ML-r2SCAN gives SrLa₈Pd₆ (#148) a negative of the ratio of the real to the imaginary part of the permittivity at 633 nm of 0.37.
ML-r2SCAN predicts that Ta₈TiBiSe₃S (#1) has a DOS at the Fermi level of 0.479 per eV per atom.